PbSrCl6 (space group C2/c) was studied in ML-r2SCAN+rVV10, where its electron band mass equals 1.0 m₀.
Within ML-r2SCAN+rVV10, TlSrSbI6 (space group P312, #149) is found to have an electron band mass of 0.6 m₀.
MgPa2MoO8 (space group Cmmm, #65) was studied in ML-DFT (r2SCAN), where its electron band mass equals 5 m₀.
Ba2VN3 (space group Cmc2_1, #36) was studied in ML-HSE06 with spin-orbit coupling where it matters, over all directions, where its electron band mass equals 0.9 m₀.
Na3Cu3VCl8 (space group R-3m) was studied in ML-r2SCAN+U+rVV10, where its electron band mass equals 0.6 m₀.
LaY(BO3)2 (space group R-3, #148) was studied in ML-DFT (r2SCAN), where its electron band mass equals 3 m₀.
Within ML-r2SCAN+rVV10, Al2InTe6Au3 (space group P2_1, #4) is found to have an electron band mass of 0.4 m₀.
Within ML-DFT (r2SCAN), Na11TiAs5 (space group Cm) is found to have an electron band mass of 3 m₀.
Within ML-DFT (r2SCAN), Sr3MoO6 (space group P2_1/c, #14) is found to have an electron band mass of 1.2 m₀.
K3YGe3Se8(SeH)2 (space group Pnma, #62) was studied in ML-DFT (r2SCAN), where its electron band mass equals 0.8 m₀.
Within ML-r2SCAN+rVV10, C11H7Cl3N2O (space group P-1, #2) is found to have an electron band mass of 6 m₀.
Zn3Sn2S7 (space group P1, #1) was studied in ML-DFT (r2SCAN), where its electron band mass equals 0.27 m₀.
boron trioxide (space group Pbcn, #60) was studied in ML-DFT (r2SCAN), where its electron band mass equals 0.8 m₀.
rubidium bromide (space group P6_3mc, #186) was studied in ML-r2SCAN, without spin-orbit coupling, over all directions, where its electron band mass equals 0.4 m₀.
CsYAs2S7 (space group C2, #5) was studied in ML-DFT (r2SCAN), where its electron band mass equals 1.0 m₀.
Within ML-DFT (r2SCAN), Be6SiO8 (space group C2) is found to have an electron band mass of 0.6 m₀.
Au3O2(SrO3)2 (space group P21/c) was studied in ML-DFT (r2SCAN), where its electron band mass equals 7 m₀.
Within ML-r2SCAN+rVV10, BiTe2Br4 (space group P-1, #2) is found to have an electron band mass of 1.9 m₀.
CsClO2 (space group Cmcm, #63) was studied in ML-DFT (r2SCAN), where its electron band mass equals 1.3 m₀.
Within ML-r2SCAN+rVV10, without spin-orbit coupling, over all directions, Ba3SrS4 (space group Cmmm) is found to have an electron band mass of 0.4 m₀.
Within ML-r2SCAN+rVV10, C12H11N2Se8V (space group P2_1/m, #11) is found to have an electron band mass of 5 m₀.
Within ML-DFT (r2SCAN), NaCa3SbO6 (space group R-3c, #167) is found to have an electron band mass of 0.4 m₀.
Within ML-DFT (r2SCAN), SrGaF5 (space group P2_12_12_1, #19) is found to have an electron band mass of 0.6 m₀.
C14H14Co2N2O16P2 (space group P-1, #2) was studied in ML-r2SCAN+rVV10, where its electron band mass equals 7 m₀.
Within ML-r2SCAN+U+rVV10, K3Mn2Cl7 (space group I4/mmm, #139) is found to have an electron band mass of 1.6 m₀.
Sr2Bi2Te5 (space group P-3m1, #164) was studied in ML-DFT (r2SCAN), where its electron band mass equals 0.25 m₀.
Within ML-r2SCAN+rVV10, LiTlHgSe2 (space group C2/m, #12) is found to have an electron band mass of 0.3 m₀.
Within ML-DFT (r2SCAN), Ca5B6O14 (space group Cmc2_1, #36) is found to have an electron band mass of 0.7 m₀.
Within ML-DFT (r2SCAN), CaZn(SeO4)2 (space group C2/m, #12) is found to have an electron band mass of 0.5 m₀.
Y9Mo2WN15 (space group P4/nmm) was studied in ML-DFT (r2SCAN), where its electron band mass equals 0.7 m₀.
MgSbF5 (space group C2/c, #15) was studied in ML-r2SCAN+rVV10, where its electron band mass equals 1.2 m₀.
Y5(BO3)2F9 (space group P-1, #2) was studied in ML-DFT (r2SCAN), where its electron band mass equals 2.4 m₀.